At the ML model of a learned potential level, glassy MgO–Sc2O3–Ta2O5–SiO2 (63 mol% MgO, 13 mol% Sc2O3, 10.5 mol% Ta2O5, 13.6 mol% SiO2) shows a ρ_mass of 4.42 g/cm3.
At the ML model of a learned potential level, glassy Ge7Si17Se76 (at.%) shows a ρ_mass of 3.48 g/cm3.
At the ML model of a learned potential level, glassy Ga11Sb6Te57Se26 (at.%) shows a ρ_mass of 5.40 g/cm3.
At the ML model of a learned potential level, glassy Ga15Si23Se45S17 (at.%) shows a ρ_mass of 3.33 g/cm3.
According to an ML model of a learned potential, glassy Ti22Se73S5 (at.%) has a ρ_mass of 4.15 g/cm3.
At the ML model of a learned potential level, glassy La0.52Y0.28Sr0.2O1.13N0.18 shows a ρ_mass of 5.12 g/cm3.
At the ML model of a learned potential level, glassy Ge24Si10Sb8Se8S50 (at.%) shows a ρ_mass of 3.11 g/cm3.
According to an ML model of a learned potential, melt-quenched amorphous Ga65Ge27As8 (at.%) has a ρ_mass of 4.82 g/cm3.
According to an ML model of a learned potential, amorphous Si18As19Ga11Se43Te9 has a ρ_mass of 3.99 g/cm3.
At the ML model of a learned potential level, glassy Ta2O5–SiO2–Al2O3 (30.8 mol% Ta2O5, 49.6 mol% SiO2, 19.5 mol% Al2O3) shows a ρ_mass of 4.38 g/cm3.
At the ML model of a learned potential level, glassy Y2O3–SiO2 (52.7 mol% Y2O3, 47.3 mol% SiO2) shows a ρ_mass of 4.44 g/cm3.
At the ML model of a learned potential level, amorphous Sb54Y46 oxide shows a ρ_mass of 4.83 g/cm3.